# ML estimates for known or invented materials (not calculations)

Calculations on triclinic C₁₆H₁₇NO₂ (P1̄, triclinic) with ML-PBEsol+U (remark: without LO-TO splitting) yield an ω_max(Γ) of 3047 1/cm. Calculations on Ca2SBr2 (Aea2) with ML-r²SCAN+rVV10 (remark: without LO-TO splitting) yield an ω_max(Γ) of 291 1/cm. With ML-r²SCANh, we obtain for triclinic KMg₂PTe (P1, triclinic) (remark: without LO-TO splitting) an ω_max(Γ) of 355 1/cm. Calculations on orthorhombic La₂NiGe₄ (Cmcm, orthorhombic) with ML-r2SCAN (remark: without LO-TO splitting) yield an ω_max(Γ) of 246 1/cm.